Within ML-r²SCAN, monoclinic Sr₈Fe₃CuNiAg₃Ge₈ (P2/m) is found to have an elastic constant (C33) of 85 GPa. orthorhombic BaInHfS₃ (Amm2) was studied in ML-r²SCAN, where its elastic constant (C33) equals 96 GPa. Within ML-r²SCAN+rVV10, orthorhombic SbHS₂ (Pnma) is found to have an elastic constant (C33) of 34 GPa. Within ML-r²SCAN, monoclinic Tl₂Si₃AsO₉ (Cc) is found to have an elastic constant (C33) of 66 GPa. Within ML-r²SCAN, tetragonal Ba₂Zn₃GaSn₄ (P-4m2) is found to have an elastic constant (C33) of 90 GPa. Within ML-r²SCAN, ScZrNi4Y2 (P-6m2) is found to have an elastic constant (C33) of 139 GPa. Within ML-r²SCAN, hexagonal NaBeP (P6₃/mmc) is found to have an elastic constant (C33) of 89 GPa. Within ML-r²SCAN, Mo5PtAl2 (P-4m2) is found to have an elastic constant (C33) of 422 GPa. HfSiSnP (P4/nmm) was studied in ML-r²SCAN, where its elastic constant (C33) equals 166 GPa. Within ML-r²SCAN+U, Al9CrO12(BO3)2 (P1) is found to have an elastic constant (C33) of 306 GPa. tetragonal LaRu₂As₂ (I4/mmm) was studied in ML-r²SCAN, where its elastic constant (C33) equals 98 GPa. Y2ScPdGa3Ge2 (Pmmm) was studied in ML-r²SCAN, where its elastic constant (C33) equals 162 GPa. tetragonal PdFeSn₄ (I4/mcm) was studied in ML-r²SCAN, where its elastic constant (C33) equals 138 GPa. Within ML-r²SCAN, hexagonal YMg₄ScPdPt₄ (P6/mmm) is found to have an elastic constant (C33) of 140 GPa. trigonal Sc₇Ti₂Co₁₄Sn (P-3m1) was studied in ML-r²SCAN, where its elastic constant (C33) equals 222 GPa. Within ML-r²SCAN, Zr2HfSi2 (C2/m) is found to have an elastic constant (C33) of 252 GPa. hexagonal Sc₅In₅Ni₈Sn₂ (P-62m) was studied in ML-r²SCAN, where its elastic constant (C33) equals 144 GPa. Within ML-r²SCAN+U, monoclinic RbMgCl₃ (C2/c) is found to have an elastic constant (C33) of 50 GPa. tetragonal Ge₄TeSe₃ (I4₁22) was studied in ML-r²SCAN+rVV10, where its elastic constant (C33) equals 88 GPa. Within ML-r²SCAN, rhombohedral YRe₆Ni₇Ir₂C₂ (R3m) is found to have an elastic constant (C33) of 450 GPa. Within ML-r²SCAN, orthorhombic V₉S (Cmmm) is found to have an elastic constant (C33) of 258 GPa. orthorhombic Ga₆IrCu₅ (Cmmm) was studied in ML-r²SCAN, where its elastic constant (C33) equals 161 GPa. orthorhombic V₆Mo₅Au (Immm) was studied in ML-r²SCAN, where its elastic constant (C33) equals 357 GPa. Within ML-r²SCAN, LuAg2BiS4 (P2/m) is found to have an elastic constant (C33) of 104 GPa. tetragonal PtCuZn (I4mm) was studied in ML-r²SCAN, where its elastic constant (C33) equals 208 GPa. tetragonal YPt₄CuGa₂ (P4/mmm) was studied in ML-r²SCAN, where its elastic constant (C33) equals 204 GPa. Within ML-r²SCAN, tetragonal BaLa₂PdO₅ (P4/mbm) is found to have an elastic constant (C33) of 236 GPa. AlPt4Zn3 (I4/mmm) was studied in ML-r²SCAN, where its elastic constant (C33) equals 262 GPa. Within ML-r²SCAN+U, SrHf4O6 (Pmm2) is found to have an elastic constant (C33) of 345 GPa. Within ML-r²SCAN+U, Nb9SbAs2O18 (Fdd2) is found to have an elastic constant (C33) of 205 GPa. trigonal MoPt₂Ga (P3m1) was studied in ML-r²SCAN, where its elastic constant (C33) equals 345 GPa. Within ML-r²SCAN+U, triclinic Li₆Ni₉FeO₂₀ (P-1) is found to have an elastic constant (C33) of 193 GPa.